Machine-learning estimates, not calculations

At the ML-estimated r2SCAN+rVV10 level, bcc W(110) grown on MgS(100) (remark: this method failed a lab check: work of separation) shows a work of separation of 1.33 J/m².